| crystal | space group | system | functional | remark | result |
|---|---|---|---|---|---|
| TiPtCu | Cmcm | (100) surface | ML-RPBE | - | C adsorption energy (RPBE) 2.2 eV |
| a-Ga43Se29Si24Te4 | - | - | ML-r2SCAN meta-GGA | a learned potential made the glass | static dielectric constant ε_0 15 |
| PrRu6Ga4 | P-6m2 | (21-30) surface | ML-r2SCAN meta-GGA | - | surface energy γ 1.9 J m⁻² |
| β-(InxGa1−x)2O3 (x = 0.125)/β-AlInxGa1−xO3 (x = 0.25) heterojunction, coherently strained to (−201)-oriented β-AlIn0.25Ga0.75O3 | - | - | an ML model of a dielectric-dependent hybrid with spin–orbit coupling | this method failed a lab check | conduction band lineup (β-AlIn0.25Ga0.75O3 measured from β-In0.25Ga1.75O3) 0.7 eV |